Properties predicted by machine learning for possibly hypothetical materials (not calculations).

Calculations on Sn<sub>2</sub>Sr<sub>6</sub>GeSe<sub>9</sub> (P-1) with ML-r2SCAN+rVV10 yield a m<sub>e</sub>* along c of 0.44 m₀.

Calculations on InZnClO<sub>6</sub> (P-31c) with ML-DFT (r2SCAN) yield a m<sub>e</sub>* along c of 0.43 m₀.

Calculations on PuGaRb<sub>2</sub>Br<sub>6</sub> (P2<sub>1</sub>/c) with ML-r2SCAN+U+rVV10 yield a m<sub>e</sub>* along c of 29 m₀.

Calculations on BiTl<sub>5</sub>Se<sub>4</sub> (C2/m) with ML-r2SCAN+rVV10 yield a m<sub>e</sub>* along c of 0.180 m₀.

With ML-DFT (r2SCAN), we obtain for LaRhGe<sub>3</sub>O<sub>9</sub> (P2<sub>1</sub>2<sub>1</sub>2<sub>1</sub>) a m<sub>e</sub>* along c of 1.07 m₀.

Calculations on BiSn<sub>2</sub>InSb<sub>2</sub>Te<sub>5</sub>S<sub>3</sub> (C2) with ML-r2SCAN+rVV10 yield a m<sub>e</sub>* along c of 0.31 m₀.

With ML-r2SCAN+U, we obtain for CoMgO<sub>2</sub> (P4/mmm) a m<sub>e</sub>* along c of 10.6 m₀.

Calculations on Sr<sub>5</sub>O<sub>6</sub>H<sub>2</sub> (P-3m1) with ML-r2SCAN+rVV10 yield a m<sub>e</sub>* along c of 0.83 m₀.

Calculations on BeInCrS4 (Imma) with ML-DFT (r2SCAN) yield a m<sub>e</sub>* along c of 1.34 m₀.

With ML-r2SCAN+rVV10, we obtain for Er<sub>2</sub>PoSe<sub>2</sub> (Immm) a m<sub>e</sub>* along c of 0.52 m₀.

Calculations on MgBa<sub>2</sub>As<sub>2</sub> (Ibam) with ML-r2SCAN+rVV10 yield a m<sub>e</sub>* along c of 0.33 m₀.

With ML-r2SCAN+rVV10, we obtain for TaLiRb<sub>2</sub>O<sub>4</sub> (Pc) a m<sub>e</sub>* along c of 0.54 m₀.

With ML-DFT (r2SCAN), we obtain for TaSb<sub>3</sub>P<sub>6</sub>H<sub>24</sub> (R3) a m<sub>e</sub>* along c of 2.62 m₀.

With ML-DFT (r2SCAN), we obtain for Y(OH)2Cl (Pnma) a m<sub>e</sub>* along c of 1.47 m₀.

Calculations on WKTlF<sub>6</sub> (P-31c) with ML-r2SCAN+U yield a m<sub>e</sub>* along c of 19.5 m₀.

Calculations on Rb2Bi4O7 (P-31m) with ML-DFT (r2SCAN) yield a m<sub>e</sub>* along c of 1.10 m₀.

With ML-DFT (r2SCAN), we obtain for Bi<sub>2</sub>Sc<sub>2</sub>Ba<sub>3</sub>S<sub>9</sub> (I4/mmm) a m<sub>e</sub>* along c of 4.4 m₀.

Calculations on Sr<sub>8</sub>Ge<sub>2</sub>Te<sub>3</sub>Se<sub>7</sub> (C2/c) with ML-r2SCAN+rVV10 yield a m<sub>e</sub>* along c of 0.54 m₀.

With ML-r2SCAN+rVV10, we obtain for UBa<sub>2</sub>RbS<sub>5</sub> (Immm) a m<sub>e</sub>* along c of 8.2 m₀.

Calculations on AcO(VO3) (Pmmn) with ML-DFT (r2SCAN) yield a m<sub>e</sub>* along c of 5.1 m₀.

Calculations on Yb(HTeO2)3 (R3m) with ML-DFT (r2SCAN) yield a m<sub>e</sub>* along c of 36 m₀.

Calculations on Rb<sub>4</sub>Hf<sub>2</sub>O<sub>2</sub>F<sub>10</sub> (C2/m) with ML-r2SCAN+rVV10 yield a m<sub>e</sub>* along c of 8.5 m₀.

Calculations on Mo<sub>2</sub>CrMnK<sub>2</sub>Cs<sub>5</sub>Cl<sub>18</sub> (P312) with ML-r2SCAN+U+rVV10 yield a m<sub>e</sub>* along c of 11.6 m₀.

With ML-r2SCAN+rVV10, we obtain for Sr(SH)Br (P63mc) a m<sub>e</sub>* along c of 0.59 m₀.